Formula; Space group; Case; Method; E_surf [J/m^2]
Ru2HfGe; Fm-3m; (211) surface; ML-DFT-r2SCAN; 2.6
trigonal YMn2Fe8Si2; P3m1, no. 156; (10-11) slab; ML-DFT (LDA); 2.5
Be2BiSbPd2; P4/mbm; (111) surface; ML-r²SCAN+rVV10; 0.9
cubic PtCu6Zn; Fm-3m, no. 225; (111) slab; ML-DFT-r2SCAN; 1.5
monoclinic BaAu2Mg2; P21/m, no. 11; (201) slab; ML-r²SCAN+rVV10; 0.8
monoclinic Pt2ZnIn; C2/m, no. 12; (311) slab; ML-r²SCAN+rVV10; 1.4
cubic Sm9Mg8Sc4Cd12; Fm-3m, no. 225; (110) slab; ML-DFT-r2SCAN; 1.1
triclinic ordered CsMg7.5Zn0.5S9; P1, no. 1; (01-1) slab; ML-DFT-r2SCAN; 0.5